Estimates, from a fitted model

ML-estimated bulk modulus [GPa]:
Co3Cr2O6 is 190
Pt3C2 is 220
Ca1.95Sr0.05RuO4 is 130
Sm(BS2)3 is 55
BTe3 is 22
Ag5SiAs2 is 80
Ta0.1W0.9B is 360
Hf2O(VO4)2 [C2/m] is 120